Neural-network predictions for possibly hypothetical materials (not first-principles results)

formula  method  remark  valence-band offset (first layer minus the second layer) [eV]
β-Ga1.5Al0.5O3/β-In0.5Al0.5GaO3 heterojunction (substrate: β-Al0.25Ga1.75O3(−201))  an ML model of a dielectric-dependent hybrid with spin–orbit coupling  this method failed a lab check  -0.44
strontium germanate/calcium metagermanate heterojunction (substrate: YGaO3(001))  an ML model of a dielectric-dependent hybrid with spin–orbit coupling  this method failed a lab check  0.26
LaInO3/NaSbO3 on LaGaO3(001)  an ML model of a dielectric-dependent hybrid with spin–orbit coupling  this method failed a lab check  1.13
Bi0.5La0.5ScO3/Sr0.5Ca0.5Zr0.75Ti0.25O3 heterojunction (substrate: Ba0.5Sr0.5Zr0.75Hf0.25O3(001))  an ML model of a dielectric-dependent hybrid with spin–orbit coupling  this method failed a lab check  0.86
potassium tantalate/K0.5Ag0.5Nb0.75Sb0.25O3 heterojunction (substrate: CaHfO3(001))  an ML model of a dielectric-dependent hybrid with spin–orbit coupling  this method failed a lab check  -0.24
sodium tantalate/potassium tantalate heterojunction (substrate: GdScO3(001))  an ML model of a dielectric-dependent hybrid with spin–orbit coupling  this method failed a lab check  0.00
Pb0.5Ca0.5SnO3/LaLu0.25Sc0.75O3 heterojunction (substrate: AgTaO3(001))  an ML model of a dielectric-dependent hybrid with spin–orbit coupling  this method failed a lab check  0.46
barium stannate/sodium antimonate heterojunction (substrate: Ca0.5Pb0.5TiO3(001))  an ML model of a dielectric-dependent hybrid with spin–orbit coupling  this method failed a lab check  0.22
β-Ga0.5Al1.5O3/β-Al0.75In0.5Ga0.75O3 heterojunction (substrate: β-Ga2O3(001))  an ML model of a dielectric-dependent hybrid with spin–orbit coupling  this method failed a lab check  -0.41
β-Al0.25In0.5Ga1.25O3/β-Al1.25In0.5Ga0.25O3 heterojunction (substrate: β-Al0.75Ga1.25O3(001))  an ML model of a dielectric-dependent hybrid with spin–orbit coupling  this method failed a lab check  0.31
β-Ga0.75Al1.25O3/β-LuGaO3 heterojunction (substrate: β-Al0.75Ga1.25O3(010))  an ML model of a dielectric-dependent hybrid with spin–orbit coupling  this method failed a lab check  -0.37
LaY0.5Al0.5O3/potassium niobate heterojunction (substrate: Ba0.5Ca0.5Hf0.75Ge0.25O3(001))  an ML model of a dielectric-dependent hybrid with spin–orbit coupling  this method failed a lab check  -0.24
BiLuO3/NaSb0.5Ta0.5O3 heterojunction (substrate: CaZrO3(001))  an ML model of a dielectric-dependent hybrid with spin–orbit coupling  this method failed a lab check  1.44
NaSb0.5Ta0.5O3/potassium tantalate heterojunction (substrate: LaAl0.5Lu0.5O3(001))  an ML model of a dielectric-dependent hybrid with spin–orbit coupling  this method failed a lab check  -0.35
BiSc0.5Al0.5O3/potassium tantalate heterojunction (substrate: SrZr0.5Hf0.5O3(001))  an ML model of a dielectric-dependent hybrid with spin–orbit coupling  this method failed a lab check  0.41
β-Al1.25In0.25Ga0.5O3/β-In0.5Al1.5O3 heterojunction (substrate: β-Al1.25Ga0.75O3(010))  an ML model of a dielectric-dependent hybrid with spin–orbit coupling  this method failed a lab check  0.08
Sr0.5Pb0.5SnO3/BiAl0.25Sc0.75O3 on Sr0.5Pb0.5SnO3(001)  an ML model of a dielectric-dependent hybrid with spin–orbit coupling  this method failed a lab check  -0.26
silver niobate/silver tantalate heterojunction (substrate: SrSnO3(001))  an ML model of a dielectric-dependent hybrid with spin–orbit coupling  this method failed a lab check  0.25
SrTi0.75Ge0.25O3/NaSbO3 on K0.5Na0.5Ta0.75Nb0.25O3(001)  an ML model of a dielectric-dependent hybrid with spin–orbit coupling  this method failed a lab check  0.88
potassium niobate/lead metastannate heterojunction (substrate: SrTiO3(001))  an ML model of a dielectric-dependent hybrid with spin–orbit coupling  this method failed a lab check  -0.56
barium titanate/PbTi0.75Hf0.25O3 heterojunction (substrate: SrTiO3(001))  an ML model of a dielectric-dependent hybrid with spin–orbit coupling  this method failed a lab check  -0.79
KNbO3/K0.5Na0.5Ta0.25Nb0.75O3 on SrTiO3(001)  an ML model of a dielectric-dependent hybrid with spin–orbit coupling  this method failed a lab check  0.04
Sr0.5Ba0.5HfO3/lead zirconate heterojunction (substrate: Y0.5Bi0.5Sc0.25Lu0.75O3(001))  an ML model of a dielectric-dependent hybrid with spin–orbit coupling  this method failed a lab check  -1.23
Ca0.5Pb0.5Zr0.25Hf0.75O3/CaZrO3 on Ba0.5Sr0.5HfO3(001)  an ML model of a dielectric-dependent hybrid with spin–orbit coupling  this method failed a lab check  1.32